Rough figures, taken from calculations and perturbed at random

- 4H-SiC, vanadium dopant on a Si site adjacent to an Al dopant on a Si site: approximate DFT-HSE06 (0/−) acceptor level below the conduction band 1.72 eV
- InGaZnO4 (P2/m, #10), N dopant on an O site adjacent to a Li dopant on a Zn site, an ordered alloy: approximate DFT-HSE06 (remark: the host may rearrange around Li_Zn–N_O(+6); Li_Zn–N_O(+6) may not be converged; Li_Zn–N_O(+4) has rearranged away from the named sites; Li_Zn–N_O(+4) may not be converged) (6+/4+) transition level below the conduction band 2.33 eV
- HfZrO4 (Pc), vacancy of O next to a vacancy of Zr, an ordered alloy: approximate DFT-HSE06 (remark: v_O–v_Zr(-6) may not be converged) (4−/6−) transition level below the conduction band 0.75 eV
- baddeleyite (ZrO2), F interstitial defect adjacent to a Si dopant on a Zr site: approximate DFT-HSE06 (remark: Si_Zr–F_i(+1) can rearrange into a lower defect; Si_Zr–F_i can rearrange into a lower defect; the host may rearrange around Si_Zr–F_i(+1); the host may rearrange around Si_Zr–F_i(+2)) (2+/+) double donor level below the conduction band 5.05 eV
- C (Fd-3m, #227), H interstitial defect adjacent to a N substitutional: approximate DFT-HSE06 (+/0) donor level below the conduction band 4.97 eV
- wurtzite AlN (P63mc), vacancy of Al next to a vacancy of N: approximate DFT-HSE06 (−/2−) double acceptor level below the conduction band 3.01 eV
- 2H-WSe2, Nb dopant on a W site adjacent to a N dopant on a Se site: approximate DFT-HSE06 (−/2−) double acceptor level below the conduction band 0.37 eV
- Si, interstitial Si adjacent to a Bi substitutional: approximate DFT-HSE06 (0/−) acceptor level below the conduction band 0.02 eV
- HfO2 (Pca21), F on O's site next to Sr on Hf's site: approximate DFT-HSE06 (−/3−) transition level below the conduction band 0.1 eV
- wurtzite GaN (P63mc), Ca on Ga's site next to Li on Ga's site: approximate DFT-HSE06 (remark: the host may rearrange around Ca_Ga–Li_Ga(+1); the host may rearrange around Ca_Ga–Li_Ga(0)) (+/0) donor level below the conduction band 2.89 eV
- h-BN (P63/mmc), Be on B's site next to Si on B's site: approximate DFT-HSE06 (remark: Be_B–Si_B(-2) may not be converged) (0/2−) transition level below the conduction band 1.25 eV
- molybdenite (MoS2) (P6_3/mmc, #194), Mo vacancy adjacent to an O dopant on a S site: approximate DFT-HSE06 (0/−) acceptor level below the conduction band 1.57 eV
- c-In2O3, In vacancy adjacent to a Mo dopant on an In site: approximate DFT-HSE06 (remark: at or just beyond a band edge in HSE06) (0/−) acceptor level below the conduction band 0.39 eV
- corundum (Al2O3), Al vacancy adjacent to an Y dopant on an Al site: approximate DFT-HSE06 (remark: Y_Al–v_Al(+2) can rearrange into a lower defect; the host may rearrange around Y_Al–v_Al(+2); Y_Al–v_Al(+1) can rearrange into a lower defect; the host may rearrange around Y_Al–v_Al(+1); Y_Al–v_Al can rearrange into a lower defect) (2+/+) double donor level below the conduction band 7.37 eV